{"compound": "orthorhombic AsB9Mg", "space_group": "No. 65", "method": "ML-DFT-r2SCAN", "total IR intensity [km/mol]": 2097}
{"compound": "SnSr3O8", "space_group": "Cm", "method": "ML-r2SCAN+U and HSE06", "total IR intensity [km/mol]": 3921}
{"compound": "orthorhombic CuGeO5Zr", "space_group": "No. 19", "method": "ML-r2SCAN and HSE06", "total IR intensity [km/mol]": 6611}
{"compound": "orthorhombic Ca2O8Si3", "space_group": "No. 61", "method": "ML-DFT-r2SCAN", "total IR intensity [km/mol]": 9222}
{"compound": "tetragonal CuGaMg30O32", "space_group": "No. 123", "method": "ML-DFT-r2SCAN", "total IR intensity [km/mol]": 35731}
{"compound": "tetragonal HgO4Y2", "space_group": "No. 91", "method": "ML-DFT-r2SCAN", "total IR intensity [km/mol]": 5524}
{"compound": "tetragonal Au4Bi3Cs8Sn", "space_group": "No. 77", "method": "ML-r2SCAN+rVV10 and r2SCAN", "total IR intensity [km/mol]": 686}
{"compound": "monoclinic LaO6ScSr2", "space_group": "No. 12", "method": "ML-r2SCAN and HSE06", "total IR intensity [km/mol]": 7306}
{"compound": "rhombohedral Hf3O24P6W", "space_group": "No. 146", "method": "ML-DFT-r2SCAN", "total IR intensity [km/mol]": 42021}
{"compound": "tetragonal cadmium gallium selenide", "space_group": "No. 82", "method": "ML-r2SCAN+rVV10 and r2SCAN", "total IR intensity [km/mol]": 1284}
{"compound": "tetragonal gadolinium pyrogermanate", "space_group": "No. 96", "method": "ML-DFT-r2SCAN", "total IR intensity [km/mol]": 7924}
{"compound": "triclinic Ba2F12Ni", "space_group": "No. 2", "method": "ML-r2SCAN+U+rVV10 and HSE06", "total IR intensity [km/mol]": 2820}